Surrogate-model predictions

F-43m ZnSe(110) covered by Pm-3n V3Si(110) / ML-estimated r2SCAN+rVV10 (remark: this method failed a lab check: work of separation) / separation work: 2.4 J m-2